1. BaW2O6 (Cmcm): ML-r2SCAN hole effective mass 1.5 m_e
2. Tb4GaAsS9 (Aea2): ML-r2SCAN hole effective mass 2.6 m_e
3. SrBr2F8 (I422, no. 97): ML-r2SCAN hole effective mass 12 m_e
4. SrBaTeSe (R3m, no. 160): ML-r²SCAN+rVV10 hole effective mass 0.7 m_e
5. Cs8As2Te (Immm): ML-r²SCAN+rVV10 hole effective mass 2.0 m_e
6. TaBa2As3 (Cmce, no. 64): ML-r²SCAN+rVV10 hole effective mass 0.7 m_e
7. BiBa2TlO6 (I4/m, no. 87): ML-r2SCAN hole effective mass 1.2 m_e
8. Nb4In3AsO16 (P-1): ML-r2SCAN hole effective mass 5 m_e
9. AlGa3K4O8 (P-1, no. 2): ML-r2SCAN hole effective mass 12 m_e
10. Ir3Ca2BaF18 (P1, no. 1): ML-r2SCAN hole effective mass 30 m_e
11. W4Ni4Ca4SrBa3O24 (P-1, no. 2): ML-r²SCAN+U hole effective mass 4 m_e
12. CrGePdS3O3 (P21/m): ML-r2SCAN hole effective mass 1.7 m_e
13. Au5GaIn3F25 (Pna2_1, no. 33): ML-r2SCAN hole effective mass 27 m_e
14. W8Sn2Se13S16 (P-1, no. 2): ML-r²SCAN+rVV10 hole effective mass 2.0 m_e
15. NiPO4·K2O (C2/c): ML-r²SCAN+U hole effective mass 13 m_e
16. C8H9CaN5O3S (P-1, no. 2): ML-r²SCAN+rVV10 hole effective mass 10 m_e
17. K2OHCl (P2_1/m, no. 11): ML-r2SCAN hole effective mass 13 m_e
18. Zr4O11H6 (C2, no. 5): ML-r2SCAN hole effective mass 4 m_e
19. Rb2P2H2Pd3Se3 (C2/m, no. 12): ML-r²SCAN+rVV10 hole effective mass 1.1 m_e
20. HgTiMoO6 (P-31c): ML-r2SCAN hole effective mass 1.2 m_e
21. BeHgSe2 (I-42d, no. 122): ML-r²SCAN+rVV10 hole effective mass 0.7 m_e
22. Si10H14MgSe4 (P2_1/c, no. 14): ML-r²SCAN+rVV10 hole effective mass 2.7 m_e
23. ScTaCr2O12S (Cc, no. 9): ML-r2SCAN hole effective mass 8 m_e
24. GaInAg2O4 (R-3m, no. 166): ML-r2SCAN hole effective mass 1.5 m_e